Rough figures, taken from calculations and perturbed at random.

Note on the O-doped Mo Σ3(111) GB (substitution at the open site, 2-fold cell): segregation energy per defect with approximate r2SCAN (VASP, on a learned potential's structure, cutoff ev: 450, mesh ang: 32, semicore: True) is -1.93 eV.
In approximate r2SCAN (Ansatz, on a learned potential's structure, mesh ang: 32), the segregation energy per defect associated with the (100) twist grain boundary (Σ5) of W decorated with C in interstitial void no. 2 is -3.53 eV.
We consider the S-doped Ir Σ3(111) GB (substitution at the open site, 3-fold cell), for which the approximate LDA (Quantum ESPRESSO, on a learned potential's structure, mesh ang: 32) segregation energy per defect is -0.3 eV.
According to approximate r2SCAN (VASP, cutoff ev: 450, mesh ang: 32), the segregation energy per defect for the S-doped Co Σ11(113) GB (tight substitutional site) equals -0.49 eV.
For a system consisting of a Σ7(123) grain boundary in Mo (structure 2) with C at interstitial site 1 and substitutional C at the compressed site, the approximate r2SCAN (VASP, on a learned potential's structure, cutoff ev: 450, grain ang: 13, mesh ang: 32, relaxed ang: 9, semicore: True) segregation energy per defect is -1.81 eV.
Turning to a Σ19(331) grain boundary in rhodium with interstitial hydrogen at site 2 and silicon replacing the host atom at the compressed site, the approximate r2SCAN (Ansatz, on a learned potential's structure, coarse mesh) segregation energy per defect amounts to 0.14 eV.
Modelling the Ru (10-11) GB with N_i at site 3 in a 2× cell with approximate r2SCAN (VASP, on a learned potential's structure, cutoff ev: 450, mesh ang: 32, semicore: True), one finds that the segregation energy per defect is -0.58 eV.
With exchange and correlation described by approximate r²SCAN, the segregation energy per defect for a Σ13(134) Rh grain boundary with S at interstitial site 3 is -3.01 eV.
Note on a (10-11) grain boundary in Ru with its roomy atom taken out and its tight atom taken out: segregation energy per defect with approximate r²SCAN is -3.0 eV.
Approximate LDA (VASP, on a learned potential's structure, grain ang: 16, mesh ang: 48, relaxed ang: 10) segregation energy per defect for the Ir Σ19(331) GB + Si (interstitial, site 1): -0.8 eV.
The short answer is that the approximate r²SCAN segregation energy per defect for a Σ3(111) grain boundary in Mo with O in hole 1 and S in hole 3 and its roomy atom taken out and S for its tight atom is about -2.17 eV.
Question: For a Σ5(210) grain boundary in Mo with C in hole 3, what is the segregation energy per defect in approximate r²SCAN? Answer: -2.46 eV.
